Machine-learning estimates, not calculations

Compound & Symmetry & Case & Method & Result \\
\hline
hexagonal lanthanum sesquioxide & - & nearest-neighbor Zr$_{\mathrm{La}}$–Mg$_{\mathrm{La}}$ pair & surrogate HSE & binding energy (positive if they attract) (between neutral defects) 4.38 eV \\
zinc-blende aluminium arsenide & - & nearest-neighbor Mg$_{\mathrm{Al}}$–La$_{\mathrm{Al}}$ pair & surrogate HSE & binding energy (positive if they attract) (between neutral defects) 0.1 eV \\
α-aluminum(III) oxide & - & nearest-neighbor Li$_{\mathrm{Al}}$–Fe$_{\mathrm{Al}}$ pair & ML-HSE & binding energy (positive if they attract) (between neutral defects) 1.25 eV \\
fluorite calcium difluoride & - & nearest-neighbor Be$_{\mathrm{i}}$–Se$_{\mathrm{F}}$ pair & ML-predicted HSE & binding energy (positive if they attract) (Se_F(-1) + Be_i(+2) → Se_F–Be_i(+1)) 2.31 eV \\
C & Fd-3m & Be on C's site next to interstitial Fe & ML-predicted HSE & binding energy (positive if they attract) (Fermi level at the valence band's top) 4.17 eV \\
tetragonal rutile tin(IV) oxide & - & nearest-neighbor In$_{\mathrm{Sn}}$–In$_{\mathrm{Sn}}$ pair & ML-estimated HSE & binding energy (positive if they attract) (Fermi level at the conduction band's bottom) -0.39 eV \\
wurtzite gallium mononitride & P6$_3$mc & nearest-neighbor V$_{\mathrm{Ga}}$–V$_{\mathrm{Ga}}$ pair & ML-HSE & binding energy (positive if they attract) (v_Ga(-2) + v_Ga(-2) → v_Ga–v_Ga(-4)) -0.75 eV \\
indium gallium zinc oxide & P2/m & nearest-neighbor Si$_{\mathrm{In}}$–Br$_{\mathrm{O}}$ pair, an ordered alloy & estimated HSE & binding energy (positive if they attract) (between neutral defects) -0.09 eV \\